Task: estimate the ML-r²SCAN result for GeW2Se4S in P3m1.
Answer: predicted derivative of the band gap with respect to ln V 0.95 eV

Task: estimate the ML-r²SCAN result for orthorhombic TiMn₃Al₄Cr₄Pt₂ in Pmc2₁.
Answer: elastic stiffness C13 62 GPa